These calculated values have been blurred a little, so none is exact.

When titanium interstitial migration in gallium arsenide (doubly positive, unpaired electrons: 2) is treated with approximate DFT (r2SCAN), the migration barrier for 3D diffusion is 1.15 eV.
For gold interstitial migration in orthorhombic yttrium fluoride (Pnma, No. 62, orthorhombic, triply positive), approximate DFT (r2SCAN) gives the migration barrier for 3D diffusion as 1.8 eV.
What does approximate DFT (r2SCAN) give for the migration barrier for 3D diffusion of titanium interstitial migration in cubic scandium oxide (Ia-3, No. 206, bixbyite, doubly positive, unpaired electrons: 2)? about 1.7 eV.
For the migration barrier for 3D diffusion of diffusion of gold-site nickel via gold vacancies in gold (remark: 2 of the search's elastic bands or relaxations gave no result, which could hide a lower path), approximate DFT (r2SCAN) yields about 1.05 eV.
For diffusion of carbon-site gallium via carbon vacancies in cubic carbon (Fd-3m, No. 227, diamond-cubic, doubly negative, unpaired electrons: 1) (remark: r2SCAN's barrier changed by -0.39 eV from the smaller supercell to the larger, so it may not be converged in the cell's size), the migration barrier for 3D diffusion expected from approximate hybrid DFT (HSE06) is about 8.71 eV.
The approximate hybrid DFT (HSE06) value of the migration barrier for 3D diffusion for S migration by the interstitial mechanism in Y2O3 (Ia-3, bixbyite, charge +2) is about 1.23 eV.
Based on approximate hybrid DFT (HSE06), the migration barrier in the (1 0 0) plane for helium interstitial migration in monoclinic hafnium oxide (P2_1/c, No. 14, monoclinic, net charge 0) is estimated at 1.48 eV.
Applied to vanadium migration by the interstitial mechanism in InGaZnO4 (P2/m, ordered crystalline, charge +2, unpaired electrons: 3) (remark: In r2SCAN a form with the displaced host atom further from the guest, or the host further rearranged, lies up to 0.3 eV below the lowest compact form; At the lowest form or the saddle a carrier is only weakly bound, and spreads over much of the supercell), approximate hybrid DFT (HSE06) gives the barrier to migration in the [0 1 0] direction as 1.17 eV.
When Ti migration by the vacancy mechanism in CaF2 (Fm-3m, fluorite-type, on Ca's site, paired with a vacancy of Ca, charge 0) is treated with approximate hybrid DFT (HSE06), the migration barrier for 3D diffusion is about 2.0 eV.
